formula, symmetry, system, functional, remark, result
Ga2FeTe2S5, I4/m, -, ML-HSE06, -, estimated energy gap 1.68 eV
C16H16N2S2, P-1, -, ML-DD-r2SCANH with spin-orbit coupling, -, estimated energy gap 4.63 eV
Zn4Ge2S5, "P3m1, No. 156", -, ML-r2SCAN+rVV10, -, hole eff. mass 0.62 mₑ
Fe5CoHf, "P4/mmm, No. 123", -, ML-r2SCAN, -, ħω_p 4.33 eV
amorphous Zr0.8Mg0.2O1.8 on monolayer MoS2, -, -, ML-r2SCAN with hybrid band edges, a learned potential made the glass; this method failed a lab check, conduction-band edge of Zr0.8Mg0.2O1.8 above that of MoS2 2.27 eV
Sn, "Fd-3m, No. 227", isolated Nb impurity, ML-r2SCAN, -, heat of solution with respect to the pure elemental solute 2.75 eV
indium arsenide/In0.5Al0.1875Ga0.3125As (substrate: GaAs(001)), -, -, ML-HSE06 with spin–orbit coupling, this method failed a lab check, valence-band edge of InAs above that of In0.5Al0.1875Ga0.3125As 0.27 eV
gallium nitride/Mg0.0625Cd0.25Zn0.6875O (substrate: Cd0.0625Zn0.9375O(0001)), -, -, ML-HSE06 with spin–orbit coupling, this method failed a lab check, valence-band edge of GaN above that of Mg0.0625Cd0.25Zn0.6875O -0.02 eV